Estimated by a model fitted to DFT

Within ML-HSE06 hybrid DFT, Ca on In's site next to interstitial O in bixbyite In2O3 (space group Ia-3) is found to have a binding energy (neutral pair from neutral constituents, positive if bound) of 1.51 eV.
Within estimated HSE06 hybrid DFT, a Nb–Nb defect pair (Nb_Sn–Nb_Sn) in cassiterite (tin dioxide) is found to have a binding energy (neutral pair from neutral constituents, positive if bound) of -0.18 eV.
A C–vacancy defect pair (C_i–v_Ga) in β-gallium oxide (space group C2/m, No. 12) was studied in ML-predicted HSE06 hybrid DFT, where its binding energy (EF at midgap, positive if bound) equals 4.67 eV.
Within ML-HSE06 hybrid DFT, a H–Pt defect pair (H_i–Pt_Si) in 4H-silicon carbide is found to have a binding energy (neutral pair from neutral constituents, positive if bound) of 2.71 eV.
Within ML-predicted HSE06 hybrid DFT, a Cr–As defect pair (Cr_i–As_Si) in diamond cubic silicon is found to have a binding energy (As_Si[+] + Cr_i[+] → (As_Si–Cr_i)[2+], positive if bound) of -0.41 eV.
Within surrogate HSE06 hybrid DFT, F on O's site next to K on Si's site in α-quartz SiO2 (space group P3221) is found to have a binding energy (F_O[+] + K_Si[3-] → (F_O–K_Si)[2-], positive if bound) of 4.79 eV.
The complex formed by a Cr interstitial defect and vanadium at the Si position in zinc-blende Si0.5Ge0.5 (ordered alloy structure) was studied in estimated HSE06 hybrid DFT, where its binding energy (vanadium_Si[0] + Cr_i[+] → (vanadium_Si–Cr_i)[+], positive if bound) equals 0.9 eV.
Within estimated HSE06 hybrid DFT, a Cu–Cl defect pair (Cu_i–Cl_Ge) in diamond-cubic germanium is found to have a binding energy (Cl_Ge[-] + Cu_i[+] → (Cl_Ge–Cu_i)[0], positive if bound) of 1.08 eV.
Within estimated HSE06 hybrid DFT, an Y–In defect pair (Y_Ga–In_Ga) in wurtzite gallium nitride (space group P63mc, No. 186) is found to have a binding energy (neutral pair from neutral constituents, positive if bound) of -0.05 eV.
A Cu–B defect pair (Cu_i–B_C) in diamond (carbon) was studied in estimated HSE06 hybrid DFT, where its binding energy (EF at the CBM, positive if bound) equals -0.39 eV.
A N–Cu defect pair (N_i–Cu_Hf) in monoclinic hafnium oxide (space group P21/c, No. 14) was studied in estimated HSE06 hybrid DFT, where its binding energy (EF at the CBM, positive if bound) equals -1.06 eV.
A Cu–vacancy defect pair (Cu_i–v_O) in hafnon (hafnium silicate) was studied in estimated HSE06 hybrid DFT, where its binding energy (EF at the CBM, positive if bound) equals 1.54 eV.
A vacancy–Sn defect pair (v_Al–Sn_Al) in alpha-alumina was studied in ML-estimated HSE06 hybrid DFT, where its binding energy (EF at midgap, positive if bound) equals 1.73 eV.
Within ML-predicted HSE06 hybrid DFT, a Ge–Fe defect pair (Ge_Mo–Fe_Mo) in 2H-molybdenum disulfide (space group P63/mmc, No. 194) is found to have a binding energy (neutral pair from neutral constituents, positive if bound) of -0.08 eV.
Within ML-HSE06 hybrid DFT, a P–Ge defect pair (P_N–Ge_Si) in beta-silicon nitride is found to have a binding energy (neutral pair from neutral constituents, positive if bound) of 0.3 eV.
Within estimated HSE06 hybrid DFT, a Si–Ga defect pair (Si_Zr–Ga_Zr) in ordered Hf0.5Zr0.5O2 (space group Pc, No. 7) (ordered alloy structure) is found to have a binding energy (Ga_Zr[-] + Si_Zr[2-] → (Ga_Zr–Si_Zr)[3-], positive if bound) of 0.21 eV.